Machine-learning estimates, not calculations

ML-HSE06 run on monoclinic ZrO2 [P21/c], complex of a Ge atom occupying a Zr site and interstitial Co (remark: shallow levels aren't counted) finished: +2/+1 charge-state transition energy above the VBM = 2.67 eV
estimated HSE06 run on orthorhombic Si2N2O, La_Si-V_N complex finished: binding energy for E_F pinned at the valence band's top = 2.73 eV
ML-predicted HSE06 run on zircon-type HfSiO4, complex of Ta at a Si site and the Si vacancy finished: binding energy (positive if they attract) (Ta_Si(-1) + v_Si(-4) → Ta_Si–v_Si(-5)) = -0.51 eV
surrogate HSE06 run on bixbyite In2O3, As_O substitutional defect and the Mn interstitial on neighbouring sites (remark: shallow levels aren't counted) finished: transition level above valence band (+4/+3) = 0.76 eV
estimated HSE06 run on zinc-blende InP [F-43m], one F atom in place of a host P atom as a nearest neighbour of the Zr_In substitutional defect (remark: shallow levels aren't counted) finished: E(+1/0) − E_VBM = 1.29 eV
estimated HSE06 run on wurtzite GaN [P63mc], P occupying one Ga site adjacent to interstitial Be finished: complex binding energy, P_Ga(0) + Be_i(+2) → P_Ga–Be_i(+2) = 1.14 eV
ML-predicted HSE06 run on α-Al2O3, W_Al-Be_i complex (remark: shallow levels aren't counted) finished: +5/+4 thermodynamic level (from VBM) = 1.77 eV
ML-r2SCAN run on C, interstitial Zn atoms [0], diamond-cubic finished: energy barrier for diffusion (excluding formation) = 2.64 eV